crystal; symmetry; method; result
Sn3Ta2O8; C2/c; ML-r2SCAN; minimum lattice contribution to the thermal conductivity 0.697 W m⁻¹ K⁻¹
Ag5Cr2Sn; Pbam, #55; ML-r2SCAN; energy of cohesion 3.02 eV per atom